Estimated by a model fitted to DFT

1. rhombohedral NaYS2 (0001) on CaFe2O4-type SrIn2O4 (100): estimated r2SCAN+rVV10 work of separation 1.28 J/m²